Neural-network predictions for known or invented materials

SrF2 (110) deposited on SrS (100), coincidence cell 2 / ML-r2SCAN+rVV10 with HSE06 band edges / valence offset (film less substrate): -4.67 eV
K2PdCl6 (110) deposited on Dy2O3 (110) / ML-r2SCAN+rVV10 with HSE06 band edges (remark: 4f levels left out) / valence offset (film less substrate): -1.02 eV
BaO (100) deposited on BaMg2P2 (0001), coincidence cell 2 / ML-r2SCAN+rVV10 with HSE06 band edges / valence offset (film less substrate): -1.83 eV
Ba3P4 (100) deposited on B4C (010) / ML-r2SCAN+rVV10 with HSE06 band edges / valence offset (film less substrate): 1.23 eV
CaF2 (111) deposited on RbHoO2 (0001), coincidence cell 2 / ML-r2SCAN+rVV10 with HSE06 band edges (remark: 4f levels left out) / valence offset (film less substrate): -6.99 eV
AlN (10-10) deposited on ferroelectric orthorhombic HfO2 (110) / ML-r2SCAN+rVV10 with HSE06 band edges / valence offset (film less substrate): 1.38 eV
tetragonal PbTiO3 (210) deposited on BaCu2O2 (100) / ML-r2SCAN+rVV10 with HSE06 band edges / valence offset (film less substrate): -0.52 eV
I41/amd TiO2(101) on P3121 Se(10-10) / ML-r2SCAN+rVV10 with HSE06 band edges / valence offset (film less substrate): -2.74 eV
NaBiO3 (0001) deposited on AgI (100), coincidence cell 2 / ML-r2SCAN+rVV10 with HSE06 band edges / valence offset (film less substrate): -2.25 eV
Mg2Sn (111) deposited on SrTiO3 (110), coincidence cell 4 / ML-r2SCAN+rVV10 with HSE06 band edges / valence offset (film less substrate): 3.37 eV
MoSe2 (0001) deposited on monoclinic Al2O3 (100) / ML-r2SCAN+rVV10 with HSE06 band edges / valence offset (film less substrate): 2.59 eV
CaF2 (111) deposited on MgTiO3 (0001) / ML-r2SCAN+rVV10 with HSE06 band edges / valence offset (film less substrate): -2.44 eV